Estimates for ideal, clean interfaces

Compound & Method & Remark & Ideal work of separation [J m⁻²] \\
\hline
cubic CoGa (111) on FeB-type ZrGe (001) & ML-estimated r²SCAN+rVV10 & - & 4.01 \\
hexagonal V$_2$AlC (0001) on rhombohedral Ca$_2$AsI (10$\bar{1}$1) & ML-estimated r²SCAN+rVV10 & this method failed a lab check: work of separation & 1.41 \\
hexagonal Re (10$\bar{1}$0) on rhombohedral Al$_2$O$_3$ (01$\bar{1}$2) & ML-estimated r²SCAN+rVV10 & this method failed a lab check: work of separation & 1.59 \\
β′-NbRu (110) on tetragonal Ba$_2$HfS$_4$ (001) & ML-estimated r²SCAN+rVV10 & this method failed a lab check: work of separation & 1.53 \\
film of Fe (110) on zinc blende-structured SiC (110) & ML-estimated r²SCAN+rVV10 & this method failed its lab check & 3.86 \\
cubic Ir (100) on hexagonal NbN (10$\bar{1}$0) & ML-estimated r²SCAN+rVV10 & - & 3.4 \\
Pnma TcP3(100) on Immm LiC(101) & ML-estimated r²SCAN+rVV10 & - & 0.32 \\
hexagonal TaSi$_2$ (0001) on rhombohedral BaSiF$_6$ (11$\bar{2}$0) & ML-estimated r²SCAN+rVV10 & this method failed a lab check: work of separation & 0.64 \\
film of Ta (110) on Nb-terminated Nb$_2$AlC (0001) & ML-estimated r²SCAN+rVV10 & this method has passed no lab check, and failed one on pairs that react & 5.45 \\
orthorhombic Cr$_3$C$_2$ (101) on tetragonal Sr$_2$TiO$_4$ (110) & ML-estimated r²SCAN+rVV10 & this method failed a lab check: work of separation & 1.53 \\
hexagonal Nb$_3$Te$_4$ (10$\bar{1}$0) on trigonal SrZn$_2$As$_2$ (0001) & ML-estimated r²SCAN+rVV10 & this method failed a lab check: work of separation & 0.95 \\
orthorhombic Pt$_2$Ge$_3$ (001) on hexagonal Be (10$\bar{1}$0) & ML-estimated r²SCAN+rVV10 & - & 2.64 \\
Cu(001) on TaSi2(11−21) (C40 structure) & ML-estimated r²SCAN+rVV10 & this method has passed no lab check, and failed one on pairs that react & 3.18 \\
body-centered tetragonal In (101) on cubic HoTl (100) & ML-estimated r²SCAN+rVV10 & - & 2.09 \\
tetragonal InGaP$_2$ (112) [zincblende (110)] on columbite CaNb$_2$O$_6$ (100) & ML-estimated r²SCAN+rVV10 & - & 0.59 \\
Heusler Co$_2$FeSi (111) on C40 TaGe$_2$ (10$\bar{1}$0) & ML-estimated r²SCAN+rVV10 & - & 4.42 \\
Cmcm Al2TiO5(010) on P63/mmc MoTe2(0001) & ML-estimated r²SCAN+rVV10 & - & 0.36 \\
P42/mnm TiO2(100) on F-43m BAs(110) & ML-estimated r²SCAN+rVV10 & - & 0.55 \\
hexagonal Ti$_5$Si$_3$ (0001) on orthorhombic Ag$_3$PS$_4$ (010) & ML-estimated r²SCAN+rVV10 & this method failed a lab check: work of separation & 2.71 \\
orthorhombic SrNbO$_3$ (010) on cubic Ni$_3$Ge (100) & ML-estimated r²SCAN+rVV10 & - & 3.17 \\
film of Cr (110) on Ga-terminated Ti$_2$GaC (0001) & ML-estimated r²SCAN+rVV10 & this method has passed no lab check, and failed one on pairs that react & 3.83 \\
cubic PdCu$_3$ (110) on cubic HoTl (111) & ML-estimated r²SCAN+rVV10 & - & 3.06 \\
orthorhombic Pd$_3$S (110) on orthorhombic Zn$_2$SnO$_4$ (100) [spinel (110)] & ML-estimated r²SCAN+rVV10 & this method failed a lab check: work of separation & 1.75 \\
cubic NaBr (100) on cubic ScF$_3$ (100) & ML-estimated r²SCAN+rVV10 & - & 0.45 \\